Estimated by a model fitted to DFT

| formula | functional | remark | work of separation [J/m²] |
|---|---|---|---|
| CsCl-type YbIn(100) on top of hexagonal CuScO2(11-20) | ML-r2SCAN+rVV10 | this method failed a lab check: work of separation | 1.34 |
| rhombohedral Bi(0001) on top of tetragonal YB4(100) | ML-r2SCAN+rVV10 | - | 1.48 |
| cubic Co2MnGa(110) on top of rhombohedral B(11-20) | ML-r2SCAN+rVV10 | this method failed a lab check: work of separation | 3.43 |
| Pm-3m RuAl(110) on R-3m RbTmO2(10-14) | ML-r2SCAN+rVV10 | this method failed a lab check: work of separation | 1.13 |